* Ca3SbP in Pnma: ML-HSE06 predicted band gap 1.7 eV
* SiGe(110) with a Ta₃Sb overlayer: ML-r²SCAN interface energy 0.8 J/m²
* CaSeF6 in P-31c: ML-r²SCAN (remark: without LO-TO splitting) highest zone-center phonon frequency 584 cm-1
* amorphous Bi51Pb25Ti24 oxide: ML-r²SCAN (remark: a learned potential made the glass) static dielectric constant 25
* Ca₂MgO₁₅Te₄ in P2₁/c, vacancy-mediated oxygen self-diffusion, ion charge: -2, path: the easiest: ML-HSE06 on a learned potential's paths migration barrier 1.0 eV
* BeCl₂O₈ in Pa3̄, carriers: electrons: ML-HSE06 with spin-orbit coupling where it matters, over all directions mean electron effective mass 0.7 m_e
* KNi₂Si₂ in I4/mmm: ML-r²SCAN plasma frequency 4.7 eV
* C₂La₃Nb₈Si₁₀W₄ in P3̄m1: ML-r²SCAN predicted band gap 0.0 eV
* 1L ZrNCl on an In(001) electrode: ML-r2SCAN+rVV10 unrelaxed work of separation 0.3 J/m²
* La₂Mg₂Sb₃ in C2/m, (021) facet: ML-r2SCAN+rVV10 surface energy 0.8 J/m2
* Po₃Sb₂ in R3̄m: ML-PBEsol formation energy 0.0 eV/atom
* Cd₂O₁₇P₆ in Im3̄m: ML-r²SCAN mean electron effective mass 0.5 m_e
* InNb₂TbU in Pmc2₁: ML-r²SCAN (remark: 4f levels left out) predicted band gap 0.0 eV
* F₈NaRbY₂ in C2/m: ML-r²SCAN mean electron effective mass 0.7 m_e
* SrHfO₃/BiGaO₃ heterostructure, strained to LSAT (001): an ML model of a dielectric-dependent hybrid+SOC (remark: this method failed a lab check) electron barrier from the first layer into the second -1.8 eV
* film of RuAl(100) on AgAlO₂(101̄0): ML-r2SCAN+rVV10 with HSE06 band edges (remark: this method failed a lab check) electron barrier 1.0 eV
* P-3m1 La2O3(01-11) on P63/mmc WSe2(0001): ML-r2SCAN+rVV10 (remark: this method failed a lab check) work of separation 0.4 J/m²
* a-Ti₀.₈₅W₀.₁₁Pb₀.₀₄O₂.₀₇: ML-r2SCAN with HSE06's shift (remark: a learned potential made the glass; this method failed a lab check) predicted Tauc gap 3.9 eV
* Ba₂InO₄ in I4/mmm, (001) facet: ML-r²SCAN work function 3.9 eV
* Al solute in Pd at 600 K: ML-r²SCAN free energy of segregation to grain boundaries -0.2 eV
* Ba₄Nb₂O₁₂W in R3̄m, neutral vacant tungsten site, W-rich: ML-r²SCAN formation energy 14.2 eV
* CoO₆Pb₂Te in P6₃/mmc: ML-r2SCAN+U mean electron effective mass 0.6 m_e
* Na(110)/ZnO(112̄0) stack: ML-r2SCAN+rVV10 with HSE06 band edges electron barrier -0.4 eV
* CaIrO3-type CoF₃Na: ML-r2SCAN+U shear modulus 32 GPa